Surrogate-model predictions.

NbTe2Au3Se2 in Fmm2, Nb vacancy by ML-r2SCAN+rVV10 with HSE06 band edges (remark: further charges may be stable) => trap level E_t − E_v (0/-) 0.40 eV
YTaO4 in C2/c, Hf on Ta's site by ML-r2SCAN with HSE06 band edges (remark: further charges may be stable) => trap level E_t − E_v (0/-) 0.94 eV
LaScO3 in Pnma, interstitial La by ML-DD-RSH-CAM (remark: further charges may be stable) => trap level E_t − E_v (0/-) 6.05 eV
BeCdSi₂Sb₄ in P3, silicon monovacancy by ML-HSE (remark: further charges may be stable) => trap level E_t − E_v (0/-) 0.41 eV
AgInTeS in Cc, magnesium at the indium position by ML-DD-RSH-CAM (remark: further charges may be stable) => trap level E_t − E_v (0/-) 0.04 eV
AgCd₂GaTe₄ in I4̄2m, chromium at the gallium position by ML-DD-RSH-CAM (remark: further charges may be stable) => trap level E_t − E_v (0/-) 0.61 eV
Rb₂Li₂P₂S₆ in C2/m, phosphorus monovacancy by ML-r2SCAN+rVV10 with HSE06 band edges (remark: further charges may be stable) => trap level E_t − E_v (0/-) 2.29 eV
ZnSiN₂ (zinc silicon nitride) in Pna2₁, carbon at the nitrogen position by ML-HSE (remark: further charges may be stable) => trap level E_t − E_v (0/-) 1.66 eV
Ba₂LaAg₅S₆ in C2/m, platinum at the lanthanum position by ML-HSE (remark: further charges may be stable) => trap level E_t − E_v (0/-) 0.47 eV
LaP5 in P21/m, C on P's site by ML-HSE (remark: further charges may be stable) => trap level E_t − E_v (0/-) 0.27 eV
Mg₂CdZn₂Te₅ in I4̄m2, nitrogen at the tellurium position by ML-DD-RSH-CAM (remark: further charges may be stable) => trap level E_t − E_v (0/-) 0.15 eV
ZnP₂ (zinc diphosphide) in P2₁/c, carbon at the phosphorus position by ML-r2SCAN with HSE06 band edges (remark: further charges may be stable) => trap level E_t − E_v (0/-) 0.42 eV
monoclinic zinc tungstate, bromine at the oxygen position by ML-HSE (remark: further charges may be stable) => trap level E_t − E_v (0/-) 3.94 eV
Be2Si2As3P in C2, Tc on As's site by ML-r2SCAN with HSE06 band edges (remark: further charges may be stable) => trap level E_t − E_v (0/-) 1.04 eV
MgGa₂GeN₄ in I4̄2m, carbon at the nitrogen position by ML-r2SCAN with HSE06 band edges (remark: further charges may be stable) => trap level E_t − E_v (0/-) 1.80 eV
Zn₄Se₃S in R3m, lithium at the zinc position by ML-r2SCAN with HSE06 band edges (remark: further charges may be stable) => trap level E_t − E_v (0/-) 0.11 eV
Y₂TiO₅ in Pnma, erbium at the titanium position by ML-HSE (remark: further charges may be stable; 4f levels left out) => trap level E_t − E_v (0/-) 0.84 eV
ZnSnAsP in Cc, As vacancy by ML-r2SCAN with HSE06 band edges (remark: further charges may be stable) => trap level E_t − E_v (0/-) 0.71 eV
AgCd₂GaS₄ in I4̄2m, bromine at the sulfur position by ML-HSE (remark: further charges may be stable) => trap level E_t − E_v (0/-) 2.34 eV
In₃GaAs₄ in P4̄3m, magnesium at the gallium position by ML-r2SCAN+rVV10 with HSE06 band edges (remark: further charges may be stable) => trap level E_t − E_v (0/-) 0.02 eV
rock-salt sodium hydride, hydrogen monovacancy by ML-r2SCAN with HSE06 band edges (remark: further charges may be stable) => trap level E_t − E_v (0/-) 4.37 eV
EuSc(BO₃)₂ in R3̄, europium monovacancy by ML-DD-RSH-CAM (remark: further charges may be stable) => trap level E_t − E_v (0/-) 2.77 eV
La₃ZnAlS₇ in P6₃, terbium at the zinc position by ML-HSE (remark: further charges may be stable; 4f levels left out) => trap level E_t − E_v (0/-) 2.83 eV
Cu2SiS3 in Cmc21, La on Si's site by ML-r2SCAN with HSE06 band edges (remark: further charges may be stable) => trap level E_t − E_v (0/-) 0.23 eV
NbS₃ (niobium trisulfide) in P2₁/c, phosphorus at the sulfur position by ML-r2SCAN+rVV10 with HSE06 band edges (remark: further charges may be stable) => trap level E_t − E_v (0/-) 0.92 eV
In₂AsP in P4̄m2, iron at the indium position by ML-HSE (remark: further charges may be stable) => trap level E_t − E_v (0/-) 0.46 eV
Ba₃Zn₃Cu₆Si₅Se₁₄ in P3̄1m, boron at the silicon position by ML-r2SCAN with HSE06 band edges (remark: further charges may be stable) => trap level E_t − E_v (0/-) 0.27 eV
C₇H₉FN₂O₂ in P1̄, fluorine self-interstitial by ML-r2SCAN+rVV10 with HSE06 band edges (remark: further charges may be stable) => trap level E_t − E_v (0/-) 2.03 eV
LiZnN (lithium zinc nitride) in Pbam, nitrogen monovacancy by ML-HSE (remark: further charges may be stable) => trap level E_t − E_v (0/-) 2.12 eV
BeGeAs2 in I-42d, interstitial As by ML-r2SCAN with HSE06 band edges (remark: further charges may be stable) => trap level E_t − E_v (0/-) 0.78 eV
Sr₆La₂Bi₃Sb₃ in C2, strontium monovacancy by ML-HSE (remark: further charges may be stable) => trap level E_t − E_v (0/-) 0.00 eV
BeCN₂ in I4̄2d, copper at the beryllium position by ML-r2SCAN with HSE06 band edges (remark: further charges may be stable) => trap level E_t − E_v (0/-) 2.44 eV